Machine-learning estimates, not calculations

Ag2BaSnS4(001)/MgTe2(100) interface
functional: estimated r2SCAN+rVV10
W_sep: 0.78 J/m^2

Sn(101)/K2Se3(110) interface
functional: estimated r2SCAN+rVV10
remark: this method failed a lab check: work of separation
W_sep: 0.45 J/m^2

HfTe2(0001)/body-centered cubic W(100) interface
functional: estimated r2SCAN+rVV10
W_sep: 1.8 J/m^2

Ni2Si(001)/Ni3N(11-21) interface
functional: estimated r2SCAN+rVV10
W_sep: 3.93 J/m^2